These calculated values have been blurred a little, so none is exact.

Estimated charge-state transition level (-/2-) referenced to the VBM for the O vacancy adjacent to O-site F (V<sub>O</sub>–F<sub>O</sub>) in baddeleyite (ZrO<sub>2</sub>) (remark: at or just beyond a band edge in HSE06) (approximate r2SCAN): 4.49 eV.
Using approximate r2SCAN, we find that the grain boundary segregation free energy for a solid solution of tungsten in aluminum at a temperature of 500 K is -0.47 eV.
The approximate r2SCAN number for the substitutional impurity energy on the germanium site in the bulk region of Si<sub>0.5</sub>Ge<sub>0.5</sub>, referenced to the principal interface site of an interfacial Zn_Ge or Zn_Si defect in the Si<sub>0.5</sub>Ge<sub>0.5</sub>/Si(110) heterostructure (1.19 x 10^14 cm^-2) (remark: the alloy is an ordered stand-in) is about 0.0 eV.
If you need the Schottky barrier to the valence band for the Ag(111)/single-layer WS<sub>2</sub> contact (remark: this method failed a lab check: a barrier's change between two contacts, against spectra), approximate r2SCAN+rVV10 with HSE06 band edges gives about 1.5 eV.
With the approximate r2SCAN functional, the upper limit of the migration energy for three-dimensional diffusion for V<sub>Si</sub>-mediated B<sub>Si</sub> diffusion in 4H-SiC (neutral, unpaired electrons: 1) works out to 6.7 eV.
According to approximate r2SCAN, the upper limit of the migration energy for three-dimensional diffusion for W interstitial migration in polar orthorhombic HfO<sub>2</sub> (+2 charge state) equals about 4.4 eV.
For As-site O adjacent to an As-on-Ga antisite (O<sub>As</sub>–As<sub>Ga</sub>) in ZB GaAs, the complex binding energy (positive means attraction) for neutral defects at the approximate HSE06 level of theory is about 1.68 eV.
At the approximate r2SCAN level, the upper bound on the migration barrier in the (0 0 1) plane for V<sub>Si</sub>-mediated P<sub>Si</sub> diffusion in C54 TiSi<sub>2</sub> is 1.2 eV.
